{"compound": "C6H12O4Se", "space_group": "P2_1, #4", "method": "ML-r2SCAN+rVV10", "predicted minimum vertical gap between the valence and conduction bands [eV]": 4.3}
{"compound": "C5H4FN3O2", "space_group": "Pnma", "method": "ML-HSE", "predicted minimum vertical gap between the valence and conduction bands [eV]": 3.8}
{"compound": "Cs3Na(SeO4)2", "space_group": "P-3m1", "method": "ML-r²SCAN", "predicted minimum vertical gap between the valence and conduction bands [eV]": 4.9}
{"compound": "potassium aluminum antimonide K6AlSb3", "space_group": "P2_1/m, #11", "method": "ML-HSE", "predicted minimum vertical gap between the valence and conduction bands [eV]": 1.2}
{"compound": "CaP6N12H4", "space_group": "Fmm2, #42", "method": "ML-r²SCAN", "predicted minimum vertical gap between the valence and conduction bands [eV]": 5.2}
{"compound": "BaCaCr2O8", "space_group": "I-4m2", "method": "ML-HSE", "predicted minimum vertical gap between the valence and conduction bands [eV]": 3.9}
{"compound": "BaCr2Te4", "space_group": "Pnma", "method": "ML-r²SCAN", "predicted minimum vertical gap between the valence and conduction bands [eV]": 0.4}
{"compound": "NaB2MoPO8", "space_group": "P2_1/c, #14", "method": "ML-r²SCAN", "predicted minimum vertical gap between the valence and conduction bands [eV]": 1.4}